Fe (space group I-43m), dilute Co solute; ML-r2SCAN; solution energy referenced to the solute's elemental chemical potential: -0.06 eV